Surrogate-model predictions

Compound & Symmetry & System & Functional & Result \\
\hline
orthorhombic HfO2 & No. 29 & N–Li complex (NO–LiHf) & ML-predicted HSE06 & pairing energy (Li_Hf′′′ + N_O^× → (Li_Hf-N_O)′′′, energy released on pairing) 0.16 eV \\
beta-Ga2O3 & - & H–Nb complex (H_i–Nb_Ga) & ML-predicted HSE06 & pairing energy (Nb_Ga^× + H_i^• → (Nb_Ga-H_i)^•, energy released on pairing) 0.12 eV \\
diamond cubic Si & Fd-3m & In on Si's site next to interstitial Mn & estimated HSE06 & pairing energy (In_Si′ + Mn_i^•• → (In_Si-Mn_i)^•, energy released on pairing) 1.15 eV \\
wurtzite GaN & No. 186 & F–Cl complex (F_i–Cl_i) & estimated HSE06 & pairing energy (Cl_i^• + F_i^• → (Cl_i-F_i)^••, energy released on pairing) 0.53 eV \\